β-Ga2O3/β-Al1.25In0.5Ga0.25O3 on β-In0.5Ga1.5O3(−201) by an ML model of a dielectric-dependent hybrid + SOC (remark: this method failed a lab check) -> valence band step from β-Al1.25In0.5Ga0.25O3 to β-Ga2O3 0.1 eV
NaNbxSb1−xO3 (x = 0.75)/NaSbO3 on KTaO3(001) by an ML model of a dielectric-dependent hybrid + SOC (remark: this method failed a lab check) -> valence band step from NaSbO3 to NaNb0.75Sb0.25O3 0.4 eV
BaxSr1−xHfO3 (x = 0.5)/SrZrO3 on LaYO3(001) by an ML model of a dielectric-dependent hybrid + SOC (remark: this method failed a lab check) -> valence band step from SrZrO3 to Ba0.5Sr0.5HfO3 0.0 eV
K0.5Na0.5Ta0.75Nb0.25O3/LaAlxSc1−xO3 (x = 0.75) on AgNbO3(001) by an ML model of a dielectric-dependent hybrid + SOC (remark: this method failed a lab check) -> valence band step from LaAl0.75Sc0.25O3 to K0.5Na0.5Ta0.75Nb0.25O3 -0.1 eV
Ba0.5Sr0.5TiO3/NaSbO3 on LaAl0.25Sc0.75O3(001) by an ML model of a dielectric-dependent hybrid + SOC (remark: this method failed a lab check) -> valence band step from NaSbO3 to Ba0.5Sr0.5TiO3 0.9 eV
PbZrxSn1−xO3 (x = 0.5)/AgNbO3 on SrSn0.75Ti0.25O3(001) by an ML model of a dielectric-dependent hybrid + SOC (remark: this method failed a lab check) -> valence band step from AgNbO3 to PbZr0.5Sn0.5O3 -0.1 eV
β-(AlxGa1−x)2O3 (x = 0.625)/β-(InxGa1−x)2O3 (x = 0.125) on β-AlIn0.25Ga0.75O3(−201) by an ML model of a dielectric-dependent hybrid + SOC (remark: this method failed a lab check) -> valence band step from β-In0.25Ga1.75O3 to β-Al1.25Ga0.75O3 -0.4 eV
KxAg1−xTaO3 (x = 0.5)/NaTaxSb1−xO3 (x = 0.5) on BaSnO3(001) by an ML model of a dielectric-dependent hybrid + SOC (remark: this method failed a lab check) -> valence band step from NaTa0.5Sb0.5O3 to K0.5Ag0.5TaO3 0.5 eV
β-(AlxGa1−x)2O3 (x = 0.625)/β-(AlxGa1−x)2O3 (x = 0.75) on β-Al0.25Ga1.75O3(001) by an ML model of a dielectric-dependent hybrid + SOC (remark: this method failed a lab check) -> valence band step from β-Al1.5Ga0.5O3 to β-Al1.25Ga0.75O3 0.1 eV
PbZrO3/YScxLu1−xO3 (x = 0.5) on SrTiO3(001) by an ML model of a dielectric-dependent hybrid + SOC (remark: this method failed a lab check) -> valence band step from YSc0.5Lu0.5O3 to PbZrO3 0.5 eV
LaxBi1−xLuO3 (x = 0.5)/PbHfO3 on SrSnO3(001) by an ML model of a dielectric-dependent hybrid + SOC (remark: this method failed a lab check) -> valence band step from PbHfO3 to La0.5Bi0.5LuO3 0.2 eV
β-(InxGa1−x)2O3 (x = 0.25)/β-Al0.25Lu0.25Sc1.5O3 on β-In0.25Ga1.75O3(−201) by an ML model of a dielectric-dependent hybrid + SOC (remark: this method failed a lab check) -> valence band step from β-Al0.25Lu0.25Sc1.5O3 to β-In0.5Ga1.5O3 0.0 eV